Estimates, from a fitted model

Columns: ML-estimated highest optical mode frequency [cm⁻¹]; ML-estimated heat of formation [eV/atom]
Co0.289Fe2.108Gd0.6O4, 701, -2.10
Ni2GdP3O11, 1180, -2.55
Na3SeBr, 197, -1.45
WCrVO7, 1013, -2.27
cubic Co2S (Pn-3m), 392, -0.31
GeN, 772, -0.18
SrMoSi3O9, 1105, -2.95
CsEu3F9, 421, -3.94
HfPN3, 1135, -1.20
LiBr0.94Cl0.06, 192, -1.83
MgS2N2, 1481, -0.20
orthorhombic Ag2CdGeSe4, 277, -0.35
Rb4La4Zr6P2O25, 960, -3.41
Sr8TlB5Sn3Se7, 691, -1.18
OAuTi2, 452, -1.53
Na2SmAl2H11, 1711, -0.27
I41/amd TmAsS4, 445, -0.98
Ti2Al0.3Cu0.7N, 607, -1.07
Ni2Nd2Br, 217, -0.86
B0.01Ga0.99As, 353, -0.40
EuAs3O7, 893, -1.94
LaP6, 507, -0.57
P42/mmc AlAgC2, 1330, 0.28
Ba4Ge5O11, 785, -2.41